ML-r2SCAN predicts that MnFe14Co in No. 65 has a plasma energy ħω_p of 5.32 eV.
ML-r2SCAN predicts that Gd3Si5 on InP(001) has an interface energy E_int of -0.12 J/m².
ML-r2SCAN predicts that amorphous SiAlON (27.9 at.% Si, 11.4 at.% Al, 36.4 at.% O and 24.3 at.% N) (remark: a learned potential made the glass) has an estimated band gap Eg including band-tail states of 3.64 eV.
ML-HSE06 predicts that MgLa6O4(PO4)4 in No. 2 has an estimated VBM–CBM gap of 6.55 eV.